Zr₅Ge₄ [P1], (100) slab
functional: ML-DFT (PBEsol)
work function: 4.03 eV

FeCr [Fd3̄m], (110) slab
functional: ML-r2SCAN meta-GGA
work function: 4.71 eV

Ti₃VIn₃ [C2/m], (311̄) slab
functional: ML-r2SCAN meta-GGA
work function: 4.24 eV

Ti₄Zr₃ [I4/mmm], (100) slab
functional: ML-DFT (PBEsol)
work function: 3.48 eV